Surrogate-model predictions

At the ML-estimated r2SCAN+rVV10 level, α-V₂C(010) on top of tetragonal Hf₂Ge(211) shows a work of interfacial separation of 4.2 J m-2.